| crystal | space group | functional | density of electronic states at εF [per eV per atom] |
|---|---|---|---|
| CoTa4C2S4 | P2/m | ML-r²SCAN | 0.249 |
| UCuSi2 | P21/m | ML-r²SCAN | 0.443 |
| Co2MnPb | Fm-3m, #225 | ML-r²SCAN | 0.447 |
| DySc7Co8Ge8 | P4/mmm | ML-r²SCAN | 0.391 |
| Ba5Ag2 | C2/c | ML-r²SCAN | 1.02 |
| Co2MnOs | P4/mmm, #123 | ML-r²SCAN | 0.587 |
| Ca3Al2Sn3 | Cmcm, #63 | ML-r²SCAN | 0.332 |
| Y3RhIn2 | Pnma | ML-r²SCAN | 0.613 |